Machine-learning estimates, not calculations

ML-predicted HSE06 run on diamond, complex of Re substituting for C and Si at a C site finished: binding energy of the neutral pair = -0.46 eV
ML-estimated HSE06 run on baddeleyite (ZrO2), As substituting for O next to a Be_i interstitial (remark: shallow levels aren't counted) finished: energy of the +3/+1 transition above the valence band top = 1.98 eV
ML-r2SCAN run on HfSiO4, Se(O) diffusing via V(O) carrying total charge +2, zircon-type finished: migration barrier = 3.1 eV
surrogate HSE06 run on zinc-blende ZnSe (F-43m), Sc at a Zn site next to substitutional Sn on the Zn sublattice finished: binding energy with pair and constituents neutral = 0.21 eV
ML-estimated r2SCAN run on AlN (P63mc), Cr migration by the interstitial mechanism, wurtzite, charge +1 finished: migration barrier = 2.04 eV
ML-HSE06 run on α-quartz SiO2, single K interstitial adjacent to Sn at a site normally held by Si finished: binding energy (attraction positive) for Sn_Si(0) + K_i(+1) → Sn_Si–K_i(+1) = 0.22 eV
ML-HSE06 run on wurtzite ZnO, C on O's site next to Na on Zn's site finished: binding energy (positive if they attract) (Fermi level at the valence band's top) = 4 eV
estimated r2SCAN run on GaAs, interstitial Hf atoms [+3], zinc-blende finished: migration enthalpy = 1.81 eV
ML-predicted HSE06 run on β-Ga2O3, Zr on Ga's site next to interstitial C finished: binding energy at E_F = the conduction band's bottom = 0.25 eV
ML-estimated HSE06 run on Cu2O (Pn-3m), Ba at a Cu site next to a vacant O site finished: binding energy (positive if they attract) (Fermi level at the valence band's top) = 0.25 eV
ML-estimated HSE06 run on quartz-type GeO2, one P atom in place of a host Ge atom in the first coordination shell of a single Sb atom replacing Ge finished: complex binding energy for total charge 0 = 1.25 eV
estimated HSE06 run on zinc-blende ZnS, arsenic in place of one sulfur atom paired with a manganese interstitial finished: neutral-state association energy = 2.64 eV